# A fitted model's guesses

ML-DFT (r2SCAN) gives a Sr2B6O11(01-2) slab (space group P-1) (from the bulk band edges) an ionization potential of 6.88 eV.
ML-DFT (r2SCAN) predicts that the (100) surface of CuMg2BS4 (space group I-4) (from the bulk band edges) has an ionization potential of 5.84 eV.